Rough figures, taken from calculations and perturbed at random

N at a site normally held by Ge in the first coordination shell of an interstitial O atom in germanium was studied in approximate HSE06, where its binding energy (positive if they attract) (N_Ge(-1) + O_i(0) → N_Ge–O_i(-1)) equals 1.24 eV.